Estimated by a model fitted to DFT

{"compound": "polar orthorhombic HfO2", "system": "nearest-neighbour pair of the F-on-O substitution and Si on the O sublattice", "method": "surrogate HSE06", "binding energy associated with F_O(+1) + Si_O(+4) → F_O–Si_O(+5) [eV]": -0.37}
{"compound": "4H-SiC", "system": "chlorine in place of one carbon atom paired with a titanium atom occupying a carbon site", "method": "ML-estimated HSE06", "binding energy of the complex formed via Cl_C(-1) + Ti_C(0) → Cl_C–Ti_C(-1) [eV]": 0.53}